# A fitted model's guesses (not first-principles results)

Within ML-r2SCAN, the (001) surface of SrZn2Te3 in Cmcm is found to have a surface energy σ of 0.26 J m⁻².

the monoclinic Fe2V3Ba4O13(100) surface in C2/m, no. 12 was studied in ML-r2SCAN+U, where its surface energy σ equals 0.87 J m⁻².